Estimates, from a fitted model

# ML-estimated highest zone-center phonon frequency [meV]; ML-estimated bulk modulus [GPa]
EuRhCl: 28 62
Rb0.6K0.4ZnF3: 55 72
Na2Si4S9: 75 25
FeAsS3: 52 33
Pr0.95Lu0.05H3O3: 440 63
CsGaO2: 91 69
NaTa2Nb8C11: 87 270
CsCSO: 220 15
Cu3BiSe3: 27 39
YAl3As4O12: 110 65
ordered Ca0.25Ba0.75RuO3: 83 150
V2AsO5: 110 66
Pd0.05Ti0.95Si2: 53 150
aluminum orthovanadate (No. 136): 120 160
Co0.1Kr0.9 (No. 225): 23 5.6
Ca6Pr6PdRu6O29: 89 140